Machine-learning estimates, not calculations

When the I_C substitutional defect as a nearest neighbour of Ni at an interstitial site in 4H-SiC in P63mc is calculated with surrogate HSE06 (remark: shallow levels aren't counted), the E_C − ε(+1/0) is 0.54 eV. When the Ca-on-Al substitution adjacent to S on the O sublattice in θ-Al2O3 is calculated with surrogate HSE06 (remark: shallow levels aren't counted), the charge transition level (+1/0) below the conduction band minimum is 4.51 eV. When W on Ti's site next to interstitial C in tetragonal SrTiO3 is calculated with ML-predicted HSE06 (remark: shallow levels aren't counted), the charge transition level (0/-1) below the conduction band minimum is 0.12 eV. When a C atom occupying an O site next to W substituting for Zr in monoclinic ZrO2 in P21/c is calculated with ML-HSE06 (remark: shallow levels aren't counted), the charge transition level (0/-1) below the conduction band minimum is 1.21 eV.